Q: What does ML-HSE06 give for the (1-10) surface of Ba2Fe(BO3)2 (P-1) (from the bulk band edges)?
A: The ionization potential is 4.17 eV.